* a-N<sub>0.6</sub>Zr<sub>0.4</sub>O<sub>2.3</sub>/GaN insulator-semiconductor interface: ML-r2SCAN with hybrid band edges (remark: a learned potential made the glass; this method failed a lab check) electron barrier 1.82 eV
* a-Ti<sub>0.9</sub>B<sub>0.1</sub>O<sub>1.19</sub>P<sub>0.51</sub>/4H-SiC insulator-semiconductor interface: ML-r2SCAN with hybrid band edges (remark: a learned potential made the glass; this method failed a lab check) electron barrier -0.26 eV
* a-Al<sub>0.8</sub>Si<sub>0.2</sub>O<sub>0.64</sub>P<sub>0.64</sub>/InAlAs<sub>2</sub> insulator-semiconductor interface: ML-r2SCAN with hybrid band edges (remark: a learned potential made the glass; this method failed a lab check) electron barrier 1.50 eV
* amorphous Tm0.8Ga0.2O0.91N0.39 on Si: ML-r2SCAN with hybrid band edges (remark: a learned potential made the glass; this method failed a lab check; 4f levels left out) electron barrier 1.08 eV